Please note that all values here are machine-learned estimates of the indicated method's results, not actual calculations or measurements. Some random noise has been added.

The ML-predicted r2SCAN+rVV10 interfacial work of separation for Ti-ended 211 MAX-type Ti2AlN(0001) coated with Bi(0001), with 4.9e14 atoms/cm² of Cl at the boundary (remark: this method has passed no lab check, and failed one on pairs that react) is 0.7 J/m².
Checked the ML-predicted r2SCAN+rVV10 separation energy per unit area (after relaxation, impurity kept on the side that minimizes the energy) for the Li(110)-on-rock salt-type ZrN(001) interface carrying F at 0.58 monolayer coverage (remark: this method has passed no lab check, and failed one on pairs that react) and got about 1.4 J/m².
For a layer of Sb(0001) on a substrate of C40-type TaSi2(10-11) with a sheet density of 8.1e14 H atoms per cm² sandwiched between them (remark: not checked against measurements), the film-substrate work of separation (including relaxation, with the impurity remaining on the surface where it is more stable) at the ML-predicted r2SCAN level of theory is 0.33 J/m2.
Turning to an overlayer of Pt3Sn(111) on MgF2(101) (rutile structure) with N at 0.12 monolayer coverage at the buried interface (remark: this method failed a lab check: a work of adhesion's change between two substrates), the ML-predicted r2SCAN+rVV10 relaxed work of separation (impurity left on the energetically preferred surface) amounts to about 0.7 J/m².
For the interface between Pd(111) and BaO-ended BaSnO3(001) (cubic perovskite structure) containing 0.40 ML of Mg (remark: not checked against measurements), we find the ML-predicted r2SCAN work of separation (relaxed separated slabs minus the joined interface, per unit area, with the impurity on its preferred side) to be 1.9 J/m².
For Cu(001) in contact with Ta-ended TaB2(0001) (aluminium diboride structure) across an interface containing 7.6 O atoms per square nanometre (remark: this method has passed no lab check, and failed one on pairs that react), the ML-predicted r2SCAN+rVV10 relaxed work of separation (cost per unit area of detaching the film, with the impurity on the more favourable face) is 2.0 J/m².
For Ru(0001) bonded to PdCoO2(01-12) (delafossite structure) with 13.1 atoms/nm² of C in between (remark: this method has passed no lab check, and failed one on pairs that react), the ML-predicted r2SCAN+rVV10 work of separation (relaxed separated slabs minus the joined interface, per unit area, with the impurity on its preferred side) is 2.09 J/m².
Evaluating the relaxed work of separation for the Ce(001)/anti-CdI2-type Ta2C(01-12) interface with 8.0e14 atoms/cm² of S (remark: not checked against measurements) with ML-predicted r2SCAN gives 2.4 J/m2.
For the work of separation of the Pd(001)-on-MoC(10-10) (tungsten carbide structure) interface carrying 0.20 ML of S (remark: not checked against measurements), ML-predicted r2SCAN yields 2.1 J/m².
The relaxed work of separation (cost per unit area of detaching the film, with the impurity on the more favourable face) obtained with ML-predicted r2SCAN+rVV10 for C49-type HfSi2(111) coated with Nb(110), with F at an areal density of 3.5 nm^-2 at the boundary (remark: this method has passed no lab check, and failed one on pairs that react) is about 2.5 J/m2.
In the case of SnO2(101) (rutile structure) coated with Ag(001), with C at a dose of 1.3e15 cm^-2 at the boundary (remark: this method failed a lab check: a work of adhesion's change between two substrates), the work of separation from ML-predicted r2SCAN+rVV10 is 0.7 J/m2.
For the TiN(001)/NiGe(111) (MnP structure) junction incorporating Mn at an areal density of 6.1 nm^-2 (remark: this method has passed no lab check, and failed one on pairs that react), the work of separation after relaxation at the ML-predicted r2SCAN+rVV10 level of theory is about 3.1 J/m2.
The ML-predicted r2SCAN+rVV10 value of the work of separation (relaxed separated slabs minus the joined interface, per unit area, with the impurity on its preferred side) for Cu(001) bonded to ZrO2-ended cubic perovskite-type BaZrO3(001) with 1.3e15 H atoms per square centimetre in between (remark: this method failed a lab check: a work of adhesion's change between two substrates) is 0.92 J/m².
In the ML-predicted r2SCAN+rVV10 description of Ag(111) on B-ended TiB2(0001) (aluminium diboride structure) with 10.8 S atoms per square nanometre where the two meet (remark: this method has passed no lab check, and failed one on pairs that react), the interfacial work of separation (both surfaces relaxed, impurity retained by the one that binds it more strongly) is 0.9 J/m2.
Density functional theory with ML-predicted r2SCAN+rVV10 puts the relaxed work of separation for the interface between Au(001) and α-cristobalite-type SiO2(101) containing 3/4 ML of H (remark: this method failed a lab check: a work of adhesion's change between two substrates) at 0.3 J/m².
The value we adopt for the ML-predicted r2SCAN+rVV10 film-substrate work of separation (including relaxation, with the impurity remaining on the surface where it is more stable) of fluorite-type CaF2(111) covered first with 7.9 atoms/nm² of Cl and then with Os(0001) (remark: this method failed a lab check: a work of adhesion's change between two substrates) is 0.5 J/m².
Modelling Os(0001) on B-ended NbB2(0001) (aluminium diboride structure) with a sheet density of 3.4e14 C atoms per cm² where the two meet (remark: this method has passed no lab check, and failed one on pairs that react) with ML-predicted r2SCAN+rVV10, one finds that the work of separation (relaxed separated slabs minus the joined interface, per unit area, with the impurity on its preferred side) is about 3.64 J/m2.
Modelling a film of TiN(001) on Ti-ended aluminium diboride-type TiB2(0001) with B impurities at 1.4e15 cm⁻² at the interface (remark: this method has passed no lab check, and failed one on pairs that react) with ML-predicted r2SCAN+rVV10, one finds that the work of separation is 2.31 J/m².
